# Learned estimates of DFT results for real and hypothetical materials (not simulated directly)

BaGeSi3O9 (P-6c2); ML-r²SCAN; max. longitudinal piezo voltage constant g 7 mV m/N